Estimates for ideal, clean interfaces

{"compound": "Nb(100) (Im-3m)/MgSe2(100) (Pa-3)", "method": "estimated r2SCAN+rVV10", "remark": "this method failed a lab check: work of separation", "interface separation energy [J m⁻²]": 3.42}
{"compound": "Ta(110) (Im-3m)/NbRh3(100) (Pm-3m)", "method": "estimated r2SCAN+rVV10", "interface separation energy [J m⁻²]": 5.99}
{"compound": "WC(10-10) (P-6m2)/LuPd(100) (Pm-3m)", "method": "estimated r2SCAN+rVV10", "interface separation energy [J m⁻²]": 4.49}
{"compound": "corundum-type Ga2O3(11−20) with a Cu(001) overlayer", "method": "estimated r2SCAN+rVV10", "remark": "this method failed a lab check: a work of adhesion's change between two substrates", "work of interfacial separation per unit area [J m⁻²]": 1.47}
{"compound": "I4/mcm Co2B(101) on R-3m TlBiS2(01-12)", "method": "estimated r2SCAN+rVV10", "remark": "this method failed a lab check: work of separation", "interface separation energy [J m⁻²]": 1.72}
{"compound": "Zr(10-10) (P63/mmc)/Ag2F(01-11) (P-3m1)", "method": "estimated r2SCAN+rVV10", "interface separation energy [J m⁻²]": 3.54}
{"compound": "Ni3S2(10-11) (R32)/AgGaS2(101) (I-42d)", "method": "estimated r2SCAN+rVV10", "remark": "this method failed a lab check: work of separation", "interface separation energy [J m⁻²]": 0.68}
{"compound": "Ti2AlN(0001) (P63/mmc)/Pd13Te3(111) (Fd-3m)", "method": "estimated r2SCAN+rVV10", "interface separation energy [J m⁻²]": 4.38}
{"compound": "NdSb(100) (Fm-3m)/Co(0001) (P63/mmc)", "method": "estimated r2SCAN+rVV10", "interface separation energy [J m⁻²]": 2.27}
{"compound": "Fm-3m VN(100) on I-42d MgSiAs2(001)", "method": "estimated r2SCAN+rVV10", "remark": "this method failed a lab check: work of separation", "interface separation energy [J m⁻²]": 1.14}
{"compound": "HfSi(001) (Pnma)/NbIr(101) (P4/mmm)", "method": "estimated r2SCAN+rVV10", "interface separation energy [J m⁻²]": 3.81}
{"compound": "RbH(110) (Fm-3m)/Sr2SnS4(010) (Ama2)", "method": "estimated r2SCAN+rVV10", "interface separation energy [J m⁻²]": 0.7}
{"compound": "ScRh3(111) (Pm-3m)/BaBr2(001) (Pnma)", "method": "estimated r2SCAN+rVV10", "remark": "this method failed a lab check: work of separation", "interface separation energy [J m⁻²]": 0.94}
{"compound": "RuTe2(110) (Pa-3)/BaF2(110) (Fm-3m)", "method": "estimated r2SCAN+rVV10", "interface separation energy [J m⁻²]": 0.45}
{"compound": "P4/mmm NbIr(101) on I4/mcm Fe2B(101)", "method": "estimated r2SCAN+rVV10", "interface separation energy [J m⁻²]": 4.73}
{"compound": "HfB2(0001) (P6/mmm)/La2BiO2(103) (I4/mmm)", "method": "estimated r2SCAN+rVV10", "interface separation energy [J m⁻²]": 2.48}
{"compound": "MgI2(0001) (P-3m1)/RuGa2(010) (Fddd)", "method": "estimated r2SCAN+rVV10", "interface separation energy [J m⁻²]": 0.29}
{"compound": "Pd4Se(100) (P-421c)/BaSb2O6(10-12) (P-31m)", "method": "estimated r2SCAN+rVV10", "remark": "this method failed a lab check: work of separation", "interface separation energy [J m⁻²]": 1.63}
{"compound": "TiSi2(010) (Fddd)/LiTl(111) (Pm-3m)", "method": "estimated r2SCAN+rVV10", "interface separation energy [J m⁻²]": 1.89}
{"compound": "ThSe(100) (Fm-3m)/ZnSe(110) (F-43m)", "method": "estimated r2SCAN+rVV10", "remark": "this method failed a lab check: work of separation", "interface separation energy [J m⁻²]": 0.77}
{"compound": "Au(001) on CaMoO4(112) (scheelite structure)", "method": "estimated r2SCAN+rVV10", "remark": "this method failed a lab check: a work of adhesion's change between two substrates", "work of interfacial separation per unit area [J m⁻²]": 0.59}
{"compound": "YSb(100) (Fm-3m)/Zr3GeO8(001) (I-42m)", "method": "estimated r2SCAN+rVV10", "remark": "this method failed a lab check: work of separation", "interface separation energy [J m⁻²]": 1.11}
{"compound": "Mg-terminated MgB2(0001) with a Co(0001) overlayer", "method": "estimated r2SCAN+rVV10", "remark": "this method has passed no lab check, and failed one on pairs that react", "work of interfacial separation per unit area [J m⁻²]": 3.17}
{"compound": "Fm-3m Co(110) on Pnma FeB(001)", "method": "estimated r2SCAN+rVV10", "interface separation energy [J m⁻²]": 4.22}